Surrogate-model predictions

According to estimated r2SCAN+rVV10, Ta2N(10-10) with a RuB2(001) overlayer has a work of separation of 4.05 J/m^2.